Estimates, from a fitted model

For each compound: ML-estimated incompressibility [GPa]; ML-estimated atomic volume [Å³]; ML-estimated thermal conductivity [W/(m K)]; ML-estimated rigidity modulus [gigapascals]
Cu2S4Gd (space group R-3m): 78 18.8 2.5 28.7
Y0.8Dy0.2Ni2B2C: 187 11.0 23 75
Na3Al3Fe2Si8O24: 99 12.3 2.6 45.6
AsCo4P12 (space group Im-3): 158 14.4 18 123
MnCr2C: 201 10.0 9 128
Te4Rh3: 83 22 13 37.2
LaFe2: 76 18.4 8 25.3
Co0.74Fe0.18Mg0.08Al1.5In0.5O4: 202 10.2 5.2 87
B13O2: 235 7.3 90 210
CsScO2: 68 18.7 2.4 32.9
Al0.2Sc0.8PO4: 103 12.4 5.0 59
YbSmSi2Pt3: 148 18.2 13 48.9
Gd2Ge4O11: 139 12.3 4.3 59
Sc6I7: 31.9 30 1.4 18.7
BaS1.94O0.06: 41.2 29 1.3 15.5
InClO: 37.2 19.0 6.3 22.0